None of the values below was calculated or measured; each is a machine-learned estimate of what the named method would yield. Some random noise has been added.

Q: What is the ML-estimated HSE06 neutral-state binding energy for Be on the W sublattice adjacent to a single Ti adatom in monolayer WS2? A: 5.6 eV.
Turning to an overlayer of NiAl(110) on CuAl2-type Ni2B(112) with 3.5e14 atoms/cm² of B at the buried interface (remark: this method has passed no lab check, and failed one on pairs that react), the ML-estimated r2SCAN+rVV10 relaxed separation work (lower of the values for leaving the impurity on the film or on the substrate) amounts to 3.5 J/m2.
Note that the ML-estimated r2SCAN segregation energy (energy change on moving the dopant from inside the semiconductor to its most stable interface site) for Ge on a host lattice site where Ni2Ga3 meets Si(110) (remark: an idealized interface) is 0.1 eV.
Going by ML-estimated HSE06, the neutral-pair binding energy for the Ni interstitial next to substitutional Ni on the Si site in SiGe, ordered as zinc blende (the real alloy is random) should be 1.8 eV.
In the ML-estimated r2SCAN description of the Sc_i defect at the Ge(001) face beneath a layer of SrSi (relaxed from COD 1538529) (remark: an idealized interface), the interface segregation energy is -1.50 eV.
For a system consisting of Fe(110) on rutile-type ZnF2(110) with O at 3.6 atoms per nm² between them (remark: not checked against measurements), the ML-estimated r2SCAN separation energy per unit area (after relaxation, impurity kept on the side that minimizes the energy) is 0.6 J/m².
The ML-estimated HSE06 number for the pair dissociation energy (energy needed to split the neutral pair into isolated neutral defects) of the nearest-neighbour pair of Pd at a site normally held by Sc and a single F atom replacing O in bixbyite Sc2O3 is 1.5 eV.
The short answer is that the ML-estimated r2SCAN bulk-to-interface segregation energy for an interstitial Al atom at the interface of Si(110) with an overlayer of Na (remark: an idealized interface) is -2.0 eV.
The ML-estimated HSE06 prediction for the binding energy (drop in energy from two distant neutral defects to one neutral pair) of one F atom in an interstitial position paired with one B atom in an interstitial position at nearest-neighbour distance in zinc-blende AlAs is 1.9 eV.
Estimated defect-pair binding energy (all species neutral, positive for attraction) for one Ni atom in an interstitial position and Mg at a site normally held by La on neighbouring sites in rhombohedral LaAlO3 (ML-estimated HSE06): 5.5 eV.
For the N_Te substitutional defect and one C atom in place of a host Te atom on neighbouring sites in ZnTe (F-43m) (remark: all defects neutral), we find the ML-estimated HSE06 binding energy to be -0.4 eV.
